# Learned estimates of DFT results for known or invented materials

At the ML-r²SCAN level, Sc7Mn7CrCo7Si15 in C2/m shows a magnetization of 0.072 T.

According to ML-r²SCAN, Ba3Co2Te6 in R-3c has a largest atomic magnetic moment of 2.13 Bohr magnetons.